A fitted model's guesses for known or invented materials (not simulated directly):

ML-r2SCAN with hybrid band edges run on amorphous B0.7La0.3O1.5 on 4H-SiC (remark: a learned potential made the glass; this method failed a lab check) finished: electron barrier = 2.16 eV
ML-r2SCAN with hybrid band edges run on a-B0.9P0.1O1.6/gallium nitride interface (remark: a learned potential made the glass; this method failed a lab check) finished: electron barrier = 4.77 eV